Estimated by a model fitted to DFT

With estimated HSE06, we obtain for a defect pair of Be incorporated on the Hf sublattice and Mo incorporated on the Hf sublattice in ferroelectric orthorhombic hafnium(IV) oxide (remark: shallow levels aren't counted) a charge-state transition level (+2/+3) under the CBM of 5.5 eV.
With ML-predicted HSE06, we obtain for Sc on Mg's site next to interstitial Be in MgO [Fm-3m] (remark: shallow levels aren't counted) a donor ionization energy (0/+1) of 0.5 eV.
With estimated HSE06, we obtain for a defect pair of Al incorporated on the Ti sublattice and Mn incorporated on the Ti sublattice in tetragonal strontium titanium trioxide (remark: shallow levels aren't counted) a charge-state transition level (-3/-2) under the CBM of 1.03 eV.
With ML-HSE06, we obtain for a defect pair of S incorporated on the N sublattice and a Ga vacancy defect in gallium mononitride (remark: shallow levels aren't counted) a charge-state transition level (-1/0) under the CBM of 1.7 eV.
With surrogate HSE06, we obtain for a defect pair of Ca incorporated on the Y sublattice and Na incorporated on the Y sublattice in C-type yttrium sesquioxide (remark: shallow levels aren't counted) a charge-state transition level (-1/0) under the CBM of 4.78 eV.
With ML-estimated HSE06, we obtain for a silicon divacancy in zirconium(IV) silicate [I41/amd, no. 141] (remark: shallow levels aren't counted) a charge-state transition level (-2/-1) under the CBM of 3.83 eV.
With estimated HSE06, we obtain for a defect pair of In incorporated on the Al sublattice and Y incorporated on the Al sublattice in aluminium nitride (remark: shallow levels aren't counted) a donor ionization energy (0/+1) of 5.47 eV.
With ML-estimated HSE06, we obtain for a defect pair of Cu incorporated on the Zn sublattice and F at an interstitial site in zinc monoxide (remark: shallow levels aren't counted) a donor ionization energy (0/+1) of 2.34 eV.